Surrogate-model predictions

ML-estimated r²SCAN+rVV10 predicts that La(111) on Nb-ended Nb2AlC(0001) (211 MAX structure) (remark: this method has passed no lab check, and failed one on pairs that react) has an interfacial cleavage energy of 3.09 J/m².
ML-estimated r²SCAN+rVV10 predicts that the P-6m2 MoP (10-11)/I4/mmm TiH2 (112) interface has a work of separation (WoS) of 3.06 J/m².
ML-estimated r²SCAN+rVV10 predicts that P-31c Ti3O(0001) on Pm-3m HfRu(111) has a work of separation (WoS) of 4.97 J/m².
ML-estimated r²SCAN+rVV10 predicts that the Fm-3m Pt (100)/Fm-3m Au (111) interface has a work of separation (WoS) of 3.14 J/m².
ML-estimated r²SCAN+rVV10 predicts that the Pm-3m TbHg (100)/R-3m B6P (10-11) interface (remark: this method failed a lab check: work of separation) has a work of separation (WoS) of 3.59 J/m².
ML-estimated r²SCAN+rVV10 gives the Fm-3m Pd (111)/P63mc BeO (0001)B interface (remark: this method failed a lab check: work of separation) a work of separation (WoS) of 1.39 J/m².
ML-estimated r²SCAN+rVV10 predicts that the P-3m1 Ta2C (10-10)/Pmmn Cu3Al (001) interface has a work of separation (WoS) of 4.34 J/m².
ML-estimated r²SCAN+rVV10 predicts that Zr (0001) bonded to Mo-ended Mo3Si (001) (remark: this method has passed no lab check, and failed one on pairs that react) has an interfacial cleavage energy of 4.1 J/m².
ML-estimated r²SCAN+rVV10 predicts that the I4/mcm V5Si3 (110)/Fm-3m ThGe (100) interface has a work of separation (WoS) of 2.88 J/m².
ML-estimated r²SCAN+rVV10 predicts that P42/mnm FeGa3(001) on I-43m Ca4Al6O13(100) has a work of separation (WoS) of 1.2 J/m².
ML-estimated r²SCAN+rVV10 gives the P63/mmc MoSe2 (0001)/R-3m Sr2NBr (0001) interface a work of separation (WoS) of 0.18 J/m².
ML-estimated r²SCAN+rVV10 gives Be(0001) on C-ended Ti3AlC(111) (antiperovskite structure) (remark: this method has passed no lab check, and failed one on pairs that react) an interfacial cleavage energy of 3.87 J/m².
ML-estimated r²SCAN+rVV10 predicts that the Fm-3m MgO (100)/Pa-3 PtP2 (100) interface has a work of separation (WoS) of 0.63 J/m².
ML-estimated r²SCAN+rVV10 gives the Fm-3m NiSi2 (110)/Fm-3m SrS (100) interface (remark: this method failed a lab check: work of separation) a work of separation (WoS) of 0.53 J/m².
ML-estimated r²SCAN+rVV10 predicts that Fm-3m TiN(100) on P63/mmc GaS(0001) (remark: this method failed a lab check: work of separation) has a work of separation (WoS) of 0.7 J/m².
ML-estimated r²SCAN+rVV10 gives the Fd-3m MgCu2 (111)/Pm-3m LuPd (111) interface a work of separation (WoS) of 3.43 J/m².
ML-estimated r²SCAN+rVV10 gives Pnma YScO3(001) on Pnnm InS(100) a work of separation (WoS) of 1.12 J/m².
ML-estimated r²SCAN+rVV10 gives the P63/mmc MnAs (10-10)/F-43m BeSe (110) interface (remark: this method failed a lab check: work of separation) a work of separation (WoS) of 0.31 J/m².
ML-estimated r²SCAN+rVV10 gives P63/m Nb3S4(10-10) on I4/mcm W5Si3(100) a work of separation (WoS) of 2.12 J/m².
ML-estimated r²SCAN+rVV10 gives Cmcm CaAg(010) on R-3m SrZrN2(10-14) (remark: this method failed a lab check: work of separation) a work of separation (WoS) of 0.71 J/m².
ML-estimated r²SCAN+rVV10 predicts that the Pnma HfSi (110)/I-42m Cu2ZnGeS4 (001) interface (remark: this method failed a lab check: work of separation) has a work of separation (WoS) of 1.34 J/m².
ML-estimated r²SCAN+rVV10 gives the Pm-3m NbRh3 (110)/Ibam SiS2 (010) interface (remark: this method failed a lab check: work of separation) a work of separation (WoS) of 1.73 J/m².
ML-estimated r²SCAN+rVV10 gives the I4/mcm Nb5Si3 (100)/Fm-3m Al (100) interface a work of separation (WoS) of 3.55 J/m².
ML-estimated r²SCAN+rVV10 predicts that F-43m ScNiSb(110) on P-4m2 Si3Ge(112) [diamond structure (110)] has a work of separation (WoS) of 2.14 J/m².
ML-estimated r²SCAN+rVV10 gives the Cmcm YSi (010)/Pnma FeB (110) interface a work of separation (WoS) of 2.51 J/m².
ML-estimated r²SCAN+rVV10 gives Fm-3m GdSb(100) on P63/m PrBr3(11-20) (remark: this method failed a lab check: work of separation) a work of separation (WoS) of 0.47 J/m².
ML-estimated r²SCAN+rVV10 gives the Fd-3m YIr2 (111)/Im-3m Nb (110) interface a work of separation (WoS) of 3.98 J/m².
ML-estimated r²SCAN+rVV10 predicts that the P-421m AgYTe2 (001)/Fm-3m K2PtCl6 (100) interface has a work of separation (WoS) of 0.36 J/m².
ML-estimated r²SCAN+rVV10 predicts that P63/mmc MnBi(10-10) on Fd-3m YRh2(110) has a work of separation (WoS) of 2.51 J/m².
ML-estimated r²SCAN+rVV10 predicts that the P63/mmc Ru (0001)/C2/m Y2Si2O7 (110) interface (remark: this method failed a lab check: work of separation) has a work of separation (WoS) of 1.04 J/m².
ML-estimated r²SCAN+rVV10 predicts that Pnma SrH2(001) on Fm-3m CaO(100) has a work of separation (WoS) of 0.7 J/m².
ML-estimated r²SCAN+rVV10 predicts that the Pmmn CuTe (001)/R-3c InBO3 (10-14) interface (remark: this method failed a lab check: work of separation) has a work of separation (WoS) of 0.38 J/m².